| Formula | Symmetry | Case | Method | Remark | Result |
|---|---|---|---|---|---|
| WSeO6 | Amm2 | Se_W defect | an ML model of the study of a defect (r²SCAN, against HSE06's band edges) | further charges may be stable | defect formation energy at mid-gap under the most favorable growth conditions 0.98 eV |
| RbLiO | I41/acd | - | ML-HSE | - | predicted band-gap energy 3.81 eV |
| non-crystalline (Al2O3)0.509(Li2O)0.202(SiO2)0.246(P2O5)0.044 | - | - | ML-r²SCAN with HSE06's shift | a learned potential made the glass; this method failed a lab check | predicted E_Tauc 5.99 eV |
| W3H4N4Na2O7 | C2/c | - | ML-r²SCAN+rVV10 | - | electron effective mass m* 2.9 m_0 |